Surrogate-model predictions

film of cubic Pt (100) on tetragonal YB$_{4}$ (100) by surrogate r2SCAN+rVV10 -> work of separation 4.04 J/m²
I41md TaP(001) on P212121 BaSiO3(001) by surrogate r2SCAN+rVV10 (remark: this method failed a lab check: work of separation) -> work of separation 1.48 J/m²
P63/mmc WSe2(0001) on Fm-3m NaCl(100) by surrogate r2SCAN+rVV10 -> work of separation 0.25 J/m²
film of tetragonal WB (001) on orthorhombic W$_{2}$C (111) by surrogate r2SCAN+rVV10 -> work of separation 4.27 J/m²